Properties predicted by machine learning for possibly hypothetical materials (not first-principles results).

Q: What does an ML model of a learned potential give for amorphous Si27.7Ti4.7Ta1.4O62.3N4?
A: The density is 2.56 g/cm³.

Task: estimate the ML model of a learned potential result for amorphous Te-As-Ga-Si (33 at.% As, 9 at.% Ga and 3 at.% Si, balance Te).
Answer: density 5.21 g/cm³

Task: estimate the ML model of a learned potential result for amorphous Si21.7Al9.7Ti7.4O38.6N22.7.
Answer: density 2.92 g/cm³

Task: estimate the ML model of a learned potential result for amorphous Se-As-Te (17 at.% As and 11 at.% Te, balance Se).
Answer: density 4.40 g/cm³

Task: estimate the ML model of a learned potential result for amorphous Si24.2Al12.3Ta1.9O41.2N20.3.
Answer: density 3.05 g/cm³

Q: What does an ML model of a learned potential give for amorphous titanium lanthanum scandium silicon oxide (Ti0.48La0.25Sc0.17Si0.1O1.79)?
A: The density is 4.70 g/cm³.

Q: What does an ML model of a learned potential give for amorphous Te-As-Si-S-Ga (31 at.% As, 13 at.% Si, 12 at.% S and 5 at.% Ga, balance Te)?
A: The density is 4.43 g/cm³.

Task: estimate the ML model of a learned potential result for amorphous Si14.1Y12.8Mg12.8Al4.4O33.5N22.3.
Answer: density 3.73 g/cm³

Q: What does an ML model of a learned potential give for amorphous Te-Al-As (6 at.% Al and 4 at.% As, balance Te)?
A: The density is 5.64 g/cm³.

Q: What does an ML model of a learned potential give for amorphous Si36Sr35Al29 oxynitride with 25% N?
A: The density is 3.46 g/cm³.

Q: What does an ML model of a learned potential give for amorphous scandium titanium aluminum oxide (Sc0.52Ti0.26Al0.22O1.63)?
A: The density is 3.85 g/cm³.

Task: estimate the ML model of a learned potential result for amorphous Ge-Se-Si-S (24 at.% Se, 21 at.% Si and 19 at.% S, balance Ge).
Answer: density 3.53 g/cm³